# Machine-learning estimates for possibly hypothetical materials

| crystal | theory | Schottky barrier height for electrons [eV] |
|---|---|---|
| Pb(001) deposited on α-cristobalite-type SiO2(001) | ML-r2SCAN+rVV10 with HSE06 band edges | 3.25 |